crystal	symmetry	functional	formation energy with spin-orbit coupling [eV/atom]
La4GeCCl	Cmcm	ML-DFT-r2SCAN	-0.9
Ni12Lu2P7	P-6	ML-DFT-r2SCAN	-0.8
Ag2Cl2F	Cc	ML-DFT-r2SCAN	-0.8
Bi2Y6AsTe3	C2/m	ML-r2SCAN+rVV10	-1.5
ThNiO	P4/mmm	ML-DFT-r2SCAN	-2.1
K2HgBr4	Pbam	ML-r2SCAN+rVV10	-1.4
MgRbH3	Pm-3m	ML-DFT-r2SCAN	-0.3
La3Zn4Sb3Au18	Immm	ML-DFT-r2SCAN	-0.4